Estimates, from a fitted model

Re: ML-estimated low-frequency dielectric constant of In<sub>0.04</sub>Ga<sub>0.96</sub>N
It's 10.